Surrogate-model predictions

Crystal & Functional & Remark & Work of separation (WoS) [J/m2] \\
\hline
Pd3S(110) on silver metasilicate (011) & estimated r2SCAN+rVV10 & this method failed a lab check: work of separation & 1.8 \\
tantalum nitride (11-20) [P-6m2] on titanium dioxide (101) [I4_1/amd] & estimated r2SCAN+rVV10 & this method failed a lab check: work of separation & 2.84 \\
hafnium tritelluride (001) on osmium diphosphide (101) & estimated r2SCAN+rVV10 & this method failed a lab check: work of separation & 0.97 \\
Fm-3m LaSb(100) on P42/mnm Ti2N(111) & estimated r2SCAN+rVV10 & - & 2.01 \\
LaPt2(110) on LaMg3(110) & estimated r2SCAN+rVV10 & - & 2.72 \\
silver(100) on Al5C3N(0001) & estimated r2SCAN+rVV10 & this method failed a lab check: work of separation & 1.34 \\
LiGa(110) on LuIr2(110) & estimated r2SCAN+rVV10 & - & 3.19 \\
AuZn(110) on Ru4Si3(001) & estimated r2SCAN+rVV10 & - & 2.87 \\
VTc(110) on cadmium tin arsenide (110) & estimated r2SCAN+rVV10 & this method failed a lab check: work of separation & 2.7 \\
iron palladium (001) on copper gallium sulfide (103) & estimated r2SCAN+rVV10 & this method failed a lab check: work of separation & 2.65 \\
Im-3m Ir3Ge7(110) on P42/mnm GeO2(110) & estimated r2SCAN+rVV10 & this method failed a lab check: work of separation & 1.05 \\
Fm-3m Ac(111) on Fm-3m Co2FeAl(110) & estimated r2SCAN+rVV10 & - & 2.75 \\